amorphous AlSrON (37.4 at.% Al, 4.2 at.% Sr, 55 at.% O and 3.5 at.% N) by ML-r2SCAN+rVV10 (remark: a learned potential made the glass) -> density 3.3 g/cm³
amorphous Nb66Ga15In12Sn7 oxide by ML-r2SCAN+rVV10 (remark: a learned potential made the glass) -> density 4.8 g/cm³
amorphous SiYON (29.4 at.% Si, 13.8 at.% Y, 11.4 at.% O and 45.4 at.% N) by ML-r2SCAN+rVV10 (remark: a learned potential made the glass) -> density 3.8 g/cm³
amorphous Te-Sb (35 at.% Sb, balance Te) by ML-r2SCAN+rVV10 (remark: a learned potential made the glass) -> density 5.9 g/cm³
amorphous scandium aluminum tantalum oxide (Sc$_{0.69}$Al$_{0.19}$Ta$_{0.12}$O$_{1.62}$) by ML-r2SCAN+rVV10 (remark: a learned potential made the glass) -> density 4.5 g/cm³
amorphous Ga84Si16 oxide by ML-r2SCAN+rVV10 (remark: a learned potential made the glass) -> density 4.7 g/cm³
amorphous lead germanium bismuth oxide (Pb$_{0.62}$Ge$_{0.28}$Bi$_{0.1}$O$_{1.33}$) by ML-r2SCAN+rVV10 (remark: a learned potential made the glass) -> density 7.4 g/cm³
amorphous Co-Ni-P (36 at.% Ni and 13 at.% P, balance Co) by ML-r2SCAN (remark: a learned potential made the glass) -> density 8.4 g/cm³
amorphous zirconium hafnium barium oxide (Zr$_{0.55}$Hf$_{0.4}$Ba$_{0.05}$O$_{1.95}$) by ML-r2SCAN+rVV10 (remark: a learned potential made the glass) -> density 7.0 g/cm³
amorphous In73Ga12Sn11Zn4 oxide by ML-r2SCAN+rVV10 (remark: a learned potential made the glass) -> density 6.7 g/cm³
amorphous zinc tungsten silicon germanium oxide (Zn$_{0.52}$W$_{0.2}$Si$_{0.15}$Ge$_{0.13}$O$_{1.68}$) by ML-r2SCAN+rVV10 (remark: a learned potential made the glass) -> density 5.2 g/cm³
amorphous Ni53Fe30B14Nb3 by ML-r2SCAN (remark: a learned potential made the glass) -> density 8.2 g/cm³
amorphous Ge40W30La30 oxide by ML-r2SCAN+rVV10 (remark: a learned potential made the glass) -> density 5.5 g/cm³
amorphous HfLaSiON (20.1 at.% Hf, 13.2 at.% La, 3.3 at.% Si, 57.1 at.% O and 6.3 at.% N) by ML-r2SCAN+rVV10 (remark: a learned potential made the glass) -> density 7.7 g/cm³
amorphous hafnium aluminum titanium oxide (Hf$_{0.55}$Al$_{0.4}$Ti$_{0.05}$O$_{1.8}$) by ML-r2SCAN+rVV10 (remark: a learned potential made the glass) -> density 7.2 g/cm³
amorphous Hf-doped TeO$_2$ (24 cation % Hf) by ML-r2SCAN+rVV10 (remark: a learned potential made the glass) -> density 6.1 g/cm³